Output of a DFT surrogate for possibly hypothetical materials.

the Si$_{1-x}$Ge$_{x}$ (x = 0.6875)/Si$_{1-x}$Ge$_{x}$ (x = 0.0625) interface on a (001) Ge substrate was studied in ML-HSE06+SOC (remark: this method failed a lab check), where its conduction band offset E$_{c}$(Si$_{0.9375}$Ge$_{0.0625}$) − E$_{c}$(Si$_{0.3125}$Ge$_{0.6875}$) equals -0.6 eV. Within ML-HSE06+SOC, the ZnSe$_{1-x}$Te$_{x}$ (x = 0.3125)/Al$_{0.9375}$Ga$_{0.0625}$As$_{0.25}$P$_{0.75}$ interface on a (001) InP substrate (remark: this method failed a lab check) is found to have a conduction band offset E$_{c}$(Al$_{0.9375}$Ga$_{0.0625}$As$_{0.25}$P$_{0.75}$) − E$_{c}$(ZnSe$_{0.6875}$Te$_{0.3125}$) of -0.3 eV. In0.25Al0.1875Ga0.5625As/InP on GaAs(001) was studied in ML-HSE06+SOC (remark: this method failed a lab check), where its conduction band offset E$_{c}$(InP) − E$_{c}$(In$_{0.25}$Al$_{0.1875}$Ga$_{0.5625}$As) equals -0.1 eV. Within ML-HSE06+SOC, the In$_{x}$Al$_{1-x}$P (x = 0.3125)/gallium arsenide interface on a (001) Al$_{0.1875}$Ga$_{0.8125}$P substrate (remark: this method failed a lab check) is found to have a conduction band offset E$_{c}$(GaAs) − E$_{c}$(In$_{0.3125}$Al$_{0.6875}$P) of 0.4 eV. the In$_{0.1875}$Al$_{0.625}$Ga$_{0.1875}$As/MgS$_{1-x}$Te$_{x}$ (x = 0.125) interface on a (110) AlP substrate was studied in ML-HSE06+SOC (remark: this method failed a lab check), where its conduction band offset E$_{c}$(MgS$_{0.875}$Te$_{0.125}$) − E$_{c}$(In$_{0.1875}$Al$_{0.625}$Ga$_{0.1875}$As) equals 0.2 eV. the InAs$_{1-x}$P$_{x}$ (x = 0.6875)/InAs$_{1-x}$P$_{x}$ (x = 0.25) interface on a (110) In$_{0.375}$Al$_{0.625}$As substrate was studied in ML-HSE06+SOC (remark: this method failed a lab check), where its conduction band offset E$_{c}$(InAs$_{0.75}$P$_{0.25}$) − E$_{c}$(InAs$_{0.3125}$P$_{0.6875}$) equals -0.2 eV. the Zn$_{x}$Cd$_{1-x}$Se (x = 0.1875)/Cd$_{x}$Mg$_{1-x}$S (x = 0.5625) interface on a (001) Al$_{0.25}$Ga$_{0.75}$As substrate was studied in ML-HSE06+SOC (remark: this method failed a lab check), where its conduction band offset E$_{c}$(Cd$_{0.5625}$Mg$_{0.4375}$S) − E$_{c}$(Zn$_{0.1875}$Cd$_{0.8125}$Se) equals 0.5 eV. the Si$_{1-x}$Ge$_{x}$ (x = 0.25)/In$_{x}$Ga$_{1-x}$P (x = 0.625) interface on a (001) Si$_{0.34375}$Ge$_{0.625}$Sn$_{0.03125}$ substrate was studied in ML-HSE06+SOC (remark: this method failed a lab check), where its conduction band offset E$_{c}$(In$_{0.625}$Ga$_{0.375}$P) − E$_{c}$(Si$_{0.75}$Ge$_{0.25}$) equals 0.5 eV. the In$_{x}$Al$_{1-x}$As (x = 0.75)/In$_{0.8125}$Ga$_{0.1875}$As$_{0.5}$P$_{0.5}$ interface on a (001) AlAs$_{0.8125}$Sb$_{0.1875}$ substrate was studied in ML-HSE06+SOC (remark: this method failed a lab check), where its conduction band offset E$_{c}$(In$_{0.8125}$Ga$_{0.1875}$As$_{0.5}$P$_{0.5}$) − E$_{c}$(In$_{0.75}$Al$_{0.25}$As) equals -0.1 eV. the In$_{0.5625}$Al$_{0.25}$Ga$_{0.1875}$As/Al$_{x}$Ga$_{1-x}$Sb (x = 0.0625) interface on a (001) GaSb substrate was studied in ML-HSE06+SOC (remark: this method failed a lab check), where its conduction band offset E$_{c}$(Al$_{0.0625}$Ga$_{0.9375}$Sb) − E$_{c}$(In$_{0.5625}$Al$_{0.25}$Ga$_{0.1875}$As) equals 0.6 eV. Al0.75Ga0.25P/AlAs0.5Sb0.5 on InP(110) was studied in ML-HSE06+SOC (remark: this method failed a lab check), where its conduction band offset E$_{c}$(AlAs$_{0.5}$Sb$_{0.5}$) − E$_{c}$(Al$_{0.75}$Ga$_{0.25}$P) equals 0.5 eV. Within ML-HSE06+SOC, the InP$_{1-x}$Sb$_{x}$ (x = 0.4375)/gallium antimonide interface on a (001) InP substrate (remark: this method failed a lab check) is found to have a conduction band offset E$_{c}$(GaSb) − E$_{c}$(InP$_{0.5625}$Sb$_{0.4375}$) of 0.6 eV.